compound; space group; functional; maximum plasma energy ħω_p [eV]
AuRh4Sn6; I-42m; ML-r2SCAN; 3.4
Hf4GaBi6P5; P4_2/mnm; ML-r2SCAN; 5.1